Estimated by a model fitted to DFT

1. 4H-SiC (P63mc), interstitial C next to interstitial K: surrogate HSE06 E_B (neutral) 2 eV
2. wurtzite GaN, interstitial F next to interstitial Li: ML-predicted HSE06 binding energy at E_F = mid-gap 0.91 eV
3. monoclinic HfO2 (P21/c), Mo on Hf's site next to Re on Hf's site: surrogate HSE06 (remark: shallow levels aren't counted) +4/+3 ionization level above the VBM 2.1 eV
4. HfZrO4 (Pc), nearest-neighbor pair of tantalum substituting for hafnium and tantalum in place of one hafnium atom, an ordered alloy: ML-estimated HSE06 stabilization energy of the pair in Ta_Hf(-3) + Ta_Hf(-3) → Ta_Hf–Ta_Hf(-6) -0.67 eV
5. wurtzite BeO, vacancy-mediated Sr_Be (V_Be partner) carrying total charge -2: estimated r2SCAN migration enthalpy 2.42 eV
6. wurtzite AlN (P63mc), Na at an interstitial site in the first coordination shell of the Zr-on-Al substitution: ML-estimated HSE06 fixed-charge binding energy for Zr_Al(-1) + Na_i(+1) + e⁻ → Zr_Al–Na_i(-1) 1.44 eV
7. monoclinic ZrO2 (P21/c), P on O's site next to Y on Zr's site: ML-predicted HSE06 (remark: shallow levels aren't counted) transition level above valence band (+2/+1) 2.69 eV
8. silicon, As_Si-Nb_Si complex: ML-HSE06 (remark: shallow levels aren't counted) thermodynamic charge transition level (+2/+1) from the valence band 0.39 eV